formula & space group & case & functional & γ_surf [J/m²] \\
\hline
AgLa & Cmcm, orthorhombic & (001) face & ML-r²SCAN & 0.91 \\
AcPt3Si2 & P6/mmm & (21-30) surface & ML-r²SCAN & 0.94 \\
Ti2MnNiO6 & R3, rhombohedral & (0001) face & ML-r2SCAN+rVV10 & 1.22 \\
Ni8C2Co & P4/mmm, tetragonal & (001) face & ML-r²SCAN & 2.17 \\
Na2S3 & C2/c, monoclinic & (110) face & ML-r²SCAN & 0.25 \\
Hf2CaSr2O7 & P-421m, tetragonal & (100) face & ML-r²SCAN & 1.22 \\
Pt2Sn4Cu3In6 & P4mm, tetragonal & (111) face & ML-r²SCAN & 0.67 \\
NaBr & F-43m, cubic & (100) face & ML-r2SCAN+rVV10 & 0.23 \\